This document contains no calculations or measurements, only machine-learned estimates of what each named method would give. Some random noise has been added.

[ML-predicted r2SCAN] The energy of segregation (dopant at the optimal interface site minus dopant in the semiconductor) for interstitial H at the plane of contact between Mg and Si(110) (remark: an idealized interface) is -1.5 eV.
Note that the ML-predicted r2SCAN interface segregation energy for the Te-on-Si substitution at the interface of SiGe(001) with an overlayer of amorphous Hf0.7Al0.3O1.59N0.18 (remark: an idealized interface; a learned potential made the glass) is about -0.8 eV.
In the case of one Li atom in an interstitial position at the junction of amorphous Hf0.9Si0.1O1.45N0.36 and SiGe(001) (remark: an idealized interface; a learned potential made the glass), the dopant segregation energy (positive if the dopant prefers the semiconductor interior to every interface site) from ML-predicted r2SCAN is -1.7 eV.
If you need the segregation energy (energy change on moving the dopant from inside the semiconductor to its most stable interface site) for an extra vanadium atom between lattice sites at the boundary between SiGe(001) and a film of LaSe (remark: an idealized interface), ML-predicted r2SCAN gives -1.30 eV.
The short answer is that the ML-predicted r2SCAN dopant segregation energy (best interface site relative to the semiconductor interior, negative if the interface is preferred) for the P-on-Si substitution at the buried interface of TiNi2Ga-covered Si(001) (remark: an idealized interface) is -0.58 eV.
Within the ML-predicted r2SCAN approximation, the best-site segregation energy for the Cl interstitial at the interface of Li (bcc) on Ge(110) (remark: an idealized interface) takes the value about -4.99 eV.
Method: ML-predicted r2SCAN; property: best-site segregation energy (interface minus semiconductor interior); structure: Rh on Si(111) with interstitial Li at the interface (remark: an idealized interface); value: -1.1 eV.
The interface segregation energy (referenced to the dopant inside the semiconductor, negative if the best interface site attracts it) for the Au_i defect at the boundary between Si(110) and a film of TaV2 (remark: an idealized interface), according to ML-predicted r2SCAN, is -3.59 eV.
Evaluating the segregation energy for substitutional Se at the interface of Si(001) with an overlayer of Cu2As (remark: an idealized interface) with ML-predicted r2SCAN gives about -1.1 eV.
For the best-site segregation energy (interface minus semiconductor interior) for Pt2Si on Si(110) with the Cr_i defect at the interface (remark: an idealized interface), the ML-predicted r2SCAN value is -1.0 eV.
Within ML-predicted r2SCAN, the bulk-to-interface segregation energy for the Mo3Ge/Si(111) heterointerface hosting the Ti_i defect (remark: an idealized interface) comes to -2.6 eV.
The ML-predicted r2SCAN result for the segregation energy of an interstitial Hf atom in the interfacial region of amorphous TaYO4/Si(001) (remark: an idealized interface; a learned potential made the glass) is about -1.4 eV.
With ML-predicted r2SCAN, the interfacial segregation energy (energy at the preferred interface site, taking the semiconductor interior as zero) for Sb occupying one Ge site at the interface of FeGe (FeSi type) on Ge(110) (remark: an idealized interface) is -1.4 eV.
Going by ML-predicted r2SCAN, the dopant segregation energy for interstitial Ti located at the Si(001)/W boundary (remark: an idealized interface) should be -2.2 eV.
For a system consisting of Ga at a site normally held by Si located at the Si(111)/Re boundary (remark: an idealized interface), the ML-predicted r2SCAN dopant segregation energy (best interface site relative to the semiconductor interior, negative if the interface is preferred) is -0.8 eV.
Based on ML-predicted r2SCAN, the segregation energy (negative when the best interface site is more stable than a site inside the semiconductor) for Hf5Ge3 (Mn5Si3 type) on SiGe(001) with interstitial Mn at the interface (remark: an idealized interface) is estimated at -2.7 eV.
In the ML-predicted r2SCAN description of a substitutional N atom at an interface site in the Hf2Cu/Ge(001) stack (remark: an idealized interface), the solute segregation energy (energy with the dopant at its preferred interface site less that with it in the semiconductor) is -4.4 eV.
